Output of a DFT surrogate (not first-principles results).

- Si0.45La0.42Mg0.13O1.66 glass: ML-hybrid DFT (HSE06) (remark: a learned potential made the glass) estimated Eg including tail states 5.67 eV
- silicon titanium oxynitride glass (Si0.83Ti0.17O1.479N0.347): ML-DFT (r2SCAN) (remark: a learned potential made the glass) estimated Eg including tail states 2.20 eV
- Se0.5Te0.18As0.17S0.15 glass: ML-hybrid DFT (HSE06) (remark: a learned potential made the glass) estimated band gap (tail states excluded) 1.88 eV
- S0.35Sb0.33Cd0.32 glass: ML-r2SCAN+D3 (remark: a learned potential made the glass) estimated band gap (tail states excluded) 1.54 eV
- Te0.39As0.3Ge0.16S0.08Se0.07 glass: ML-r2SCAN+D3 (remark: a learned potential made the glass) estimated band gap (tail states excluded) 1.16 eV
- Si0.8Ta0.11Sr0.09Ox glass: ML-DFT (r2SCAN) (remark: a learned potential made the glass) estimated Eg including tail states 4.03 eV
- Al0.4Si0.3Y0.3O1.65 glass: ML-DFT (r2SCAN) (remark: a learned potential made the glass) estimated Eg including tail states 4.50 eV
- Ga0.39Al0.28Sc0.26Mg0.07O1.47 glass: ML-DFT (r2SCAN) (remark: a learned potential made the glass) estimated Eg including tail states 3.70 eV
- amorphous As25S61Se14: ML-hybrid DFT (HSE06) (remark: a learned potential made the glass) estimated band gap (tail states excluded) 2.63 eV
- Se0.66S0.21Mg0.1Ge0.03 glass: ML-r2SCAN+D3 (remark: a learned potential made the glass) estimated band gap (tail states excluded) 1.67 eV
- amorphous Ga18Si16O54Te12: ML-r2SCAN+D3 (remark: a learned potential made the glass) estimated band gap (tail states excluded) 2.78 eV
- amorphous Ta60Si28Al12 oxide: ML-hybrid DFT (HSE06) (remark: a learned potential made the glass) estimated Eg including tail states 4.82 eV
- amorphous La64Al29Si7 oxide: ML-DFT (r2SCAN) (remark: a learned potential made the glass) estimated Eg including tail states 4.07 eV
- tantalum silicon oxynitride glass (Ta0.72Si0.28O1.897N0.309): ML-hybrid DFT (HSE06) (remark: a learned potential made the glass) estimated Eg including tail states 3.81 eV
- amorphous Se81Al19 oxide: ML-DFT (r2SCAN) (remark: a learned potential made the glass) estimated Eg including tail states 3.20 eV
- amorphous Si68Al23Y9 oxide: ML-DFT (r2SCAN) (remark: a learned potential made the glass) estimated Eg including tail states 4.74 eV
- silicon tantalum yttrium oxynitride glass (Si0.51Ta0.37Y0.12O1.153N0.648): ML-hybrid DFT (HSE06) (remark: a learned potential made the glass) estimated Eg including tail states 3.49 eV
- silicon yttrium lanthanum oxynitride glass (Si0.45Y0.38La0.17O1.13N0.397): ML-hybrid DFT (HSE06) (remark: a learned potential made the glass) estimated Eg including tail states 4.32 eV
- silicon aluminum oxynitride glass (Si0.72Al0.28O1.594N0.177): ML-hybrid DFT (HSE06) (remark: a learned potential made the glass) estimated Eg including tail states 5.17 eV
- tantalum silicon lanthanum oxynitride glass (Ta0.39Si0.35La0.26O1.032N0.688): ML-DFT (r2SCAN) (remark: a learned potential made the glass) estimated Eg including tail states 2.72 eV
- amorphous Al44As35Ta21 oxide: ML-hybrid DFT (HSE06) (remark: a learned potential made the glass) estimated Eg including tail states 4.86 eV
- tin yttrium oxynitride glass (Sn0.65Y0.35O1.09N0.49): ML-DFT (r2SCAN) (remark: a learned potential made the glass) estimated Eg including tail states 2.20 eV
- Si0.74Ta0.21Mg0.05O2.06 glass: ML-DFT (r2SCAN) (remark: a learned potential made the glass) estimated Eg including tail states 3.88 eV
- amorphous Al46Ta40Si14 oxide: ML-DFT (r2SCAN) (remark: a learned potential made the glass) estimated Eg including tail states 3.78 eV
- Si0.55Ta0.24Al0.21O2.02 glass: ML-DFT (r2SCAN) (remark: a learned potential made the glass) estimated Eg including tail states 3.78 eV
- Se0.42Ge0.41Si0.11Te0.04As0.02 glass: ML-r2SCAN+D3 (remark: a learned potential made the glass) estimated band gap (tail states excluded) 1.43 eV
- silicon scandium tantalum oxynitride glass (Si0.82Sc0.14Ta0.04O1.347N0.402): ML-hybrid DFT (HSE06) (remark: a learned potential made the glass) estimated Eg including tail states 4.33 eV
- silicon scandium oxynitride glass (Si0.69Sc0.31O1.021N0.55): ML-hybrid DFT (HSE06) (remark: a learned potential made the glass) estimated Eg including tail states 4.23 eV
- amorphous La55Si45 oxynitride with 18% N: ML-hybrid DFT (HSE06) (remark: a learned potential made the glass) estimated Eg including tail states 4.47 eV
- Si0.3Sr0.26Al0.24Ta0.2O1.72 glass: ML-DFT (r2SCAN) (remark: a learned potential made the glass) estimated Eg including tail states 4.18 eV
- Te0.58Ge0.22Sb0.2 glass: ML-r2SCAN+D3 (remark: a learned potential made the glass) estimated band gap (tail states excluded) 0.95 eV
- amorphous Y52Sb48 oxynitride with 33% N: ML-hybrid DFT (HSE06) (remark: a learned potential made the glass) estimated Eg including tail states 3.03 eV